the a-SiO2/a-HfO2 heterostructure with a ternary oxide interlayer of 75 cation% Ta and 25 cation% Lu was studied in ML-r2SCAN (remark: a learned potential made the glass; this method failed a lab check; the HfO2 is largely crystalline), where its V_th shift equals -0.08 V.